Compound & Space group & Case & Theory & Remark & Result \\
\hline
NaLi4Cd4Be6Al5Te20 & I-4 & - & ML-r2SCAN meta-GGA & - & bulk modulus B 39.7 GPa \\
Ti2PbO6 & Pbcn, orthorhombic & - & ML-r2SCAN meta-GGA & - & bulk modulus B 175 GPa \\
calcium indium oxide (CaIn2O4) & Pnma, orthorhombic & - & ML-r2SCAN meta-GGA & - & orientation-averaged linear expansion coefficient α(300 K) 10.6 10⁻⁶/K \\
NdTeF & P4/nmm & (101) surface, from the bulk band edges & ML-r2SCAN meta-GGA & 4f levels left out & ionisation energy 5.28 eV \\
(10-10)-oriented Ti6PtSn2 surface & P-62m, hexagonal & - & ML-r2SCAN meta-GGA & - & work function Φ 4.27 eV \\
SrBi2PtO6 & R3, rhombohedral & - & ML-r²SCAN+U & - & G 23.2 GPa \\
ZnTe/Hg0.25Cd0.75S0.125Se0.875 heterostructure on a (001) GaSb substrate & - & - & ML-HSE06 with spin–orbit coupling & this method failed a lab check & ΔEv (first layer relative to the second layer) 0.64 eV \\
TiNi2Te3 (2L) & - & - & ML-r²SCAN+rVV10 & this method failed a lab check & ideal work of separation 0.362 J/m² \\
Fm-3m Ag(111) on P63/mmc CuAlO2(11-20) & - & - & ML-r²SCAN+rVV10 & this method failed a lab check & work of separation W_sep 0.94 J/m² \\
MoB(001) on a CdZnTe2(001) [zincblende (100)] substrate & - & - & ML-r²SCAN+rVV10 with HSE06 band edges & this method failed a lab check & electron injection barrier 0.86 eV \\
LaLuAs4S13 & P-1 & - & ML-HSE06 with spin-orbit coupling where it matters, averaged at 300 K, over all directions & - & average effective mass of holes with the HSE06 hybrid functional 2.39 m0 \\
BeSiAs2 & I-42d, tetragonal & - & ML-r2SCAN meta-GGA & - & Tr(κL)/3 of the isotopically pure material at 300 K (BTE, r2SCAN functional) 130 W m⁻¹ K⁻¹ \\
Cr2Te5 & C2/m, monoclinic & - & ML-r²SCAN+rVV10 & - & predicted bandgap 0.00 eV \\
Na4HfO4 & I4/m, tetragonal & - & ML-HSE06 hybrid DFT & - & predicted bandgap 4.35 eV \\
Hf6VIr5 & Cmmm, orthorhombic & - & ML-r2SCAN meta-GGA & - & predicted bandgap 0.00 eV \\
c-BN(110) contacted by Li & - & - & ML-r²SCAN with HSE06 band edges & this method failed a lab check & electron injection barrier 1.91 eV \\